Estimates for ideal, clean interfaces

P63/mmc Mg(0001) on R-3m RbTbSe2(10-14) by ML-estimated r2SCAN+rVV10 (remark: this method failed a lab check: work of separation) → work of interfacial separation 0.44 J m⁻²